Formula & Functional & Remark & Dielectric constant κ (static) \\
\hline
amorphous Ga2O3–ZnO–SnO2–In2O3 (48.5 mol% Ga2O3, 34.8 mol% ZnO, 13.6 mol% SnO2, 3 mol% In2O3) & ML-r²SCAN & a learned potential made the glass & 12.3 \\
amorphous TiO2–GeO2 (57 mol% TiO2, 43 mol% GeO2) & ML-r²SCAN & a learned potential made the glass & 14.7 \\
amorphous HfO2–ZrO2–Ta2O5–La2O3 (71.1 mol% HfO2, 17.8 mol% ZrO2, 7.8 mol% Ta2O5, 3.3 mol% La2O3) & ML-r²SCAN & a learned potential made the glass & 20.4 \\
amorphous GeO2–Nb2O5–TiO2 (80.4 mol% GeO2, 11.7 mol% Nb2O5, 7.8 mol% TiO2) & ML-r²SCAN & a learned potential made the glass & 8.2 \\
amorphous Zr74Mn17B9 oxide & ML-r²SCAN & a learned potential made the glass & 20.3 \\
amorphous Zr50N50 (ρ = 2.270 g/cm³) & ML-r²SCAN & a learned potential made the glass & 16.3 \\
amorphous Al2O3–SiO2–Ta2O5–Li2O (30.2 mol% Al2O3, 56.1 mol% SiO2, 9.4 mol% Ta2O5, 4.3 mol% Li2O) & ML-r²SCAN & a learned potential made the glass & 6.78 \\
amorphous Co90Ti10 oxide & ML-r²SCAN & a learned potential made the glass & 15.0 \\
amorphous Ge27As33Sb5Te35 (at.%) & ML-r²SCAN & a learned potential made the glass & 24.1 \\
amorphous SiO2–TiO2–La2O3 (45.9 mol% SiO2, 36.5 mol% TiO2, 17.6 mol% La2O3) & ML-r²SCAN & a learned potential made the glass & 15.2 \\
amorphous Te44Al32Ge24 oxide & ML-r²SCAN & a learned potential made the glass & 11.4 \\
amorphous Ge34P18Te20Se28 (at.%) & ML-r²SCAN & a learned potential made the glass & 18.1 \\
amorphous HfO2–TiO2–Al2O3 (45.3 mol% HfO2, 44.2 mol% TiO2, 10.5 mol% Al2O3) & ML-r²SCAN & a learned potential made the glass & 20.1 \\
amorphous Al2O3–P2O5–Nb2O5 (65 mol% Al2O3, 28 mol% P2O5, 7 mol% Nb2O5) & ML-r²SCAN & a learned potential made the glass & 7.09 \\
amorphous ZnO–TiO2 (60 mol% ZnO, 40 mol% TiO2) & ML-r²SCAN & a learned potential made the glass & 20.2 \\
amorphous Si0.66Y0.25Al0.09O0.86N0.65 & ML-r²SCAN & a learned potential made the glass & 10.2 \\